Surrogate-model predictions for materials that may not exist (not calculations):

Q: What does ML-HSE06 give for amorphous Si86Sc7Ta7 oxide (remark: a learned potential made the glass)?
A: The estimated gap with tail states is 5.7 eV.

Q: What does ML-r2SCAN give for a-La0.71Si0.29O1.645 (remark: a learned potential made the glass)?
A: The estimated gap with tail states is 4.2 eV.